Estimates, from a fitted model

# ML-estimated energy of formation [eV/atom]; ML-estimated bulk modulus [GPa]; ML-estimated Debye temperature [K]
Au3La: -0.65 89 161
Rh0.98Ge0.02: -0.01 269 484
NdSbO4: -2.66 145 421
Ca7As6: -1.21 52 300
SmRb3Br6 (Fm-3m, #225): -2.11 12.8 124
Pr3Te3I2Cl5: -1.88 32.7 171
FGa: -1.82 29.1 269
CuCNO: -0.30 16.5 210
Al3RbF10: -3.82 58 496
AgCS2: 0.06 21.7 182
Ga5LiSe8: -0.86 39.8 239
SrCoTc2O6: -1.99 147 425
Zr2O3: -3.36 182 541
ErCs2HCl6 (Fm-3m, #225): -2.23 17.8 164
FeMn2H: -0.09 127 474
Nd0.8Pr0.2TbO2.992: -3.78 151 398